About these data: all values are estimated by a machine-learned model of the named method and are neither calculated nor measured. Some random noise has been added.

If you need the neutral complex binding energy for a defect pair in In0.5Ga0.5As, with In and Ga in alternate (001) planes (the real alloy is mostly random) with the F-on-As substitution next to the Sb_In substitutional defect, surrogate HSE06 gives 1.73 eV.
With surrogate HSE06, the pairing energy (isolated neutral defects minus neutral pair, positive if bound) for H on the Se sublattice adjacent to one Sr atom in place of a host Zn atom in ZnSe is 0.6 eV.
For a system consisting of an extra Na atom between lattice sites in the first coordination shell of substitutional La on the Si site in SiC (P63mc), the surrogate HSE06 pair dissociation energy (energy needed to split the neutral pair into isolated neutral defects) is about 2.8 eV.
If you need the defect binding energy (pair and separate parts all uncharged, positive means bound) for the 1NN complex of an extra N atom between lattice sites with Y on the Al sublattice in θ-Al2O3, surrogate HSE06 gives 0.4 eV.
Next is fluorite CeO2 containing interstitial Na and one Zr atom in an interstitial position as nearest neighbours, where surrogate HSE06 puts the binding energy (cost of moving the two defects far apart, all species neutral) at 1.4 eV.
According to surrogate HSE06, the pair binding strength (energy by which the neutral pair lies below its separate neutral constituents) for zinc-blende ZnSe containing one P atom in place of a host Se atom and the Nb interstitial as nearest neighbours equals 2.4 eV.
Modelling substitutional Hf on the In site directly beside the Sn-on-In substitution in zinc-blende InP with surrogate HSE06, one finds that the binding energy (separated minus paired, all defects neutral) is about -0.2 eV.
For the nearest-neighbour configuration of a single Co interstitial and As at a site normally held by S in bulk 2H-WS2, the surrogate HSE06 neutral-state binding energy is about 1.5 eV.
Applied to rutile GeO2 containing the O monovacancy and Be substituting for Ge as nearest neighbours, surrogate HSE06 gives the binding energy (cost of moving the two defects far apart, all species neutral) as about 3.9 eV.
If you need the neutral-pair binding energy for the nearest-neighbour pair of Fe at an interstitial site and Br occupying one O site in θ-Al2O3, surrogate HSE06 gives -0.6 eV.
For the binding energy (cost of moving the two defects far apart, all species neutral) of the 1NN complex of an extra Ta atom between lattice sites with N occupying one O site in Al2O3 (R-3c), surrogate HSE06 yields about 5.8 eV.
What does surrogate HSE06 give for the neutral-pair binding energy (positive when the pair is more stable than its separate neutral parts) of a pair of adjacent defects in ZrSiO4 (I41/amd) comprising a vacancy on the Zr sublattice and the Ti_Zr substitutional defect? 0.3 eV.
Turning to substitutional Si on the O site with the W-on-Hf substitution as its nearest neighbour in HfO2 (Pca21), the surrogate HSE06 pair dissociation energy (energy needed to split the neutral pair into isolated neutral defects) amounts to 0.5 eV.
Note that the surrogate HSE06 binding energy (separated minus paired, all defects neutral) for Cd substituting for Ga with the V_O defect as its nearest neighbour in Ga2O3 (C2/m) is 2.6 eV.
The defect binding energy (pair and separate parts all uncharged, positive means bound) that surrogate HSE06 assigns to a single Be atom replacing Zn adjacent to substitutional Re on the Zn site in zinc-blende ZnTe is 0.3 eV.
Surrogate HSE06 | monolayer WSe2 containing As at a site normally held by Se and an adsorbed F atom as nearest neighbours | binding energy (neutral pair relative to its separate neutral parts, positive if bound) | 2.2 eV
Surrogate HSE06 puts the pair stabilization energy (energy saved by combining two neutral defects into a neutral complex) for a single N atom replacing As and one O atom in place of a host As atom in adjacent positions in the zinc-blende AlAs lattice at about 0.9 eV.
The value we adopt for the surrogate HSE06 defect-defect binding energy of one C atom in place of a host W atom as a nearest neighbour of an added O atom on top of the layer in monolayer WS2 (remark: all defects neutral) is about 1.04 eV.
